{"compound": "amorphous germanium-arsenic-selenium-sulfur (7 at.% Ge, 31 at.% As, 54 at.% Se and 8 at.% S)", "method": "ML-r2SCAN+D3", "remark": "a learned potential made the glass", "formation energy per atom [eV per atom]": -0.06}
{"compound": "amorphous gallium-germanium-tellurium-selenium (21 at.% Ga, 19 at.% Ge, 14 at.% Te and 46 at.% Se)", "method": "ML-HSE06 hybrid DFT", "remark": "a learned potential made the glass", "predicted band gap Eg excluding band-tail states [eV]": 2.00}
{"compound": "monoclinic intermetallic SrMg3In", "space_group": "P21/m", "method": "ML-r2SCAN meta-GGA", "formation energy [eV per atom]": -0.20}
{"compound": "monoclinic potassium cadmium aluminum phosphide (KCdAlP2)", "space_group": "P2/m", "system": "temperature: 300", "method": "ML-r2SCAN meta-GGA", "mean κ_lat at 300 K with no phonon–isotope scattering (r2SCAN phonon BTE) [W/m-K]": 3.05}
{"compound": "In0.1875Al0.75Ga0.0625N/In0.125Al0.5Ga0.375N on GaN(0001)", "method": "ML-HSE06+SOC", "remark": "this method failed a lab check", "valence band offset Ev(In0.1875Al0.75Ga0.0625N) − Ev(In0.125Al0.5Ga0.375N) [eV]": -0.12}
{"compound": "Na2Cr3Hf4Si3O24", "space_group": "C2", "system": "(100) surface", "method": "ML-r2SCAN meta-GGA", "surface energy γ [J/m²]": 0.80}
{"compound": "monoclinic Bi2 P1 Sc4 Se1", "space_group": "P2/m", "method": "ML-r2SCAN meta-GGA", "predicted band gap [eV]": 0.00}
{"compound": "amorphous Ge52N25H23 at 2.361 g/cm³", "method": "ML-r2SCAN meta-GGA", "remark": "a learned potential made the glass", "ε(0)": 15.1}
{"compound": "trigonal osmium vanadium boride (Os2VB6)", "space_group": "P3", "method": "ML-r2SCAN meta-GGA", "formation energy [eV per atom]": -0.33}
{"compound": "amorphous germanium-selenium-sulfur (24 at.% Ge, 50 at.% Se and 26 at.% S)", "method": "an ML model of a learned potential", "specific mass [g/cm^3]": 3.36}
{"compound": "orthorhombic promethium bromide (Pm3Br5)", "space_group": "Cmcm", "system": "(110)-oriented surface", "method": "an ML model of the study of adsorption in HSE06+D4 (starting from r2SCAN's structures)", "HSE06-D4 adsorption energy of CO [eV]": -1.06}
{"compound": "Au in Ru at 400 K", "method": "ML-r2SCAN meta-GGA", "grain-boundary segregation free energy ΔG_seg [eV]": -0.73}
{"compound": "cubic ordered Ga0.25Al0.75P", "space_group": "P-43m", "system": "point defect Si_P", "method": "ML-r2SCAN with HSE06 band edges", "remark": "further charges may be stable", "E(0/-) - E_VBM [eV]": 0.59}
{"compound": "MoN (10-10)/AlP (100) interface", "method": "ML-r2SCAN+rVV10", "remark": "this method failed a lab check", "work per unit area to separate the interface into two free surfaces [J/m²]": 2.37}
{"compound": "amorphous In/Si-doped ZnO (15 cation % In and 6 cation % Si)", "method": "ML-r2SCAN+rVV10", "remark": "a learned potential made the glass", "gravimetric density [g/cm^3]": 5.59}
{"compound": "Ir3Si (001) contact on Ba4Sb2O (001)", "method": "ML-r2SCAN+rVV10 with HSE06 band edges", "remark": "this method failed a lab check", "n-type barrier height [eV]": 0.10}
{"compound": "Ba3In2O6 (001)/delafossite SmCuO2 (01-12) interface", "method": "ML-r2SCAN+rVV10 with HSE06 band edges", "remark": "4f levels left out", "valence band offset Ev(Ba3In2O6) − Ev(SmCuO2) [eV]": -0.88}
{"compound": "AlAsSb (Sb fraction 0.3125)/Zn0.3125Cd0.5625Mg0.125S grown on InP(110)", "method": "ML-HSE06+SOC", "remark": "this method failed a lab check", "valence band offset Ev(AlAs0.6875Sb0.3125) − Ev(Zn0.3125Cd0.5625Mg0.125S) [eV]": 1.51}
{"compound": "triclinic B26 C2 La1 Mg1 Na1 S1", "space_group": "P-1", "method": "ML-r2SCAN, averaged at 300 K, over all directions", "average effective mass of holes [m_e]": 0.94}
{"compound": "Ru4Si3 (001)/tetragonal BaTiO3 (100) interface", "method": "ML-r2SCAN+rVV10", "remark": "this method failed a lab check", "work per unit area to separate the interface into two free surfaces [J/m²]": 1.73}
{"compound": "monoclinic Be1 Ge1 O4 Sr1", "space_group": "Cc", "system": "point defect Rb_Sr, at the chemical potential limit most favorable to the defect", "method": "ML-r2SCAN with HSE06 band edges", "remark": "further charges may be stable", "midgap formation energy [eV]": 0.68}
{"compound": "amorphous Ge18Ga9Se42S31", "method": "an ML model of a learned potential", "specific mass [g/cm^3]": 3.49}
{"compound": "Ag(O) alloy at 900 K", "method": "ML-r2SCAN meta-GGA", "grain-boundary segregation free energy ΔG_seg [eV]": -0.32}
{"compound": "La6As5Te", "space_group": "C2/m", "system": "(10-1) surface", "method": "ML-r2SCAN+D4", "WF [eV]": 3.20}